- Mg₈O₆SSe [Pmn2₁]: ML-r²SCAN+rVV10 valence-band hole effective mass 2.09 m₀
- Ba6ZrS8 [Fm-3m], (110) surface: ML-r²SCAN+rVV10 valence band maximum below the vacuum level 4.06 eV
- Ti2VGa3B [Immm]: ML-DFT (r2SCAN) Drude plasma frequency 2.34 eV
- GeNi₃Si₅ [Imm2]: ML-DFT (r2SCAN) heat of formation -0.29 eV per atom
- CuHfInTe [Cc], carriers: holes: ML-HSE06 with spin-orbit coupling where it matters, averaged at 300 K, over all directions direction-averaged hole mass from HSE06 0.39 m₀
- amorphous 53.4BaO·33SiO₂·13.6Bi₂O₃: ML-DFT (r2SCAN) (remark: a learned potential made the glass) DC dielectric constant 13.5
- HfMn₂O₈W [Cmmm]: ML-r²SCAN+U and HSE06 static relative permittivity 27.2
- CuS₂Y [P2₁/m]: ML-DFT (r2SCAN) (remark: without LO-TO splitting) highest optical phonon frequency at Γ 351 cm⁻¹